BaZn2N2 (space group P-3m1) by ML-r²SCAN, quasi-harmonic to first order -> mean linear thermal expansion at 300 K by r2SCAN 13.5 10⁻⁶/K
amorphous Si₀.₇Sc₀.₃O₁.₅₉N₀.₁₈/4H-SiC insulator-semiconductor interface by ML-r²SCAN with hybrid band edges (remark: a learned potential made the glass; this method failed a lab check) -> electron barrier 2.17 eV
(001)-oriented MnIrPt surface (space group #99) by ML-DFT (r2SCAN) -> adsorption energy of NH3 by r2SCAN -0.96 eV
CrPd₂Pt₅ (space group #139) by ML-DFT (r2SCAN) -> energy of formation -0.18 eV per atom
cubic LaPd₃(110)/hexagonal Ti₂GaC(0001) by ML-r²SCAN+rVV10 (remark: this method failed a lab check) -> work of separation 4.25 J/m²
NiAgSbPd₂Rh₂ (space group #225) by ML-DFT (r2SCAN) -> plasma frequency 4.00 eV
calcite-type calcium carbonate (101̄4)–tantalum(110) interface by ML-r²SCAN+rVV10 (remark: this method failed a lab check) -> work of separation 0.95 J/m²
C₁₈H₁₇NO₄ (space group #4) by ML-r²SCAN+rVV10 -> energy of formation -0.19 eV per atom
a-SiBTeOx (Si:B:Te = 84:11:5) by ML-r²SCAN+rVV10 (remark: a learned potential made the glass) -> formation energy -2.85 eV/atom
PbNaSbO₄ (space group #9) by ML-HSEsol -> estimated band gap 3.57 eV
junction between Sr₀.₅Pb₀.₅ZrO₃ and sodium niobate (substrate: SrZr₀.₅Sn₀.₅O₃(001)) by an ML model of a dielectric-dependent hybrid+SOC (remark: this method failed a lab check) -> electron barrier from the first layer into the second -1.90 eV
K₂SnO₃ (space group #62) by ML-DFT (r2SCAN) -> hole mass 6.6 m_e
titanium trialuminide–InAlP₂(110) interface by ML-DFT (r2SCAN) -> interface energy 0.94 J/m²
cubic gallium nitride (110)/tetragonal AlGaAs₂(100) [zincblende (110)] by ML-r²SCAN+rVV10 (remark: this method failed a lab check) -> work of separation 1.59 J/m²
tetragonal zirconia(101) grown on 4H silicon carbide (0001)A by ML-r²SCAN+rVV10 with HSE06 band edges -> valence offset (film less substrate) -2.52 eV
amorphous Hf63Zr23Al14 oxide by ML-r²SCAN+rVV10 (remark: a learned potential made the glass) -> density 7.89 g/cm³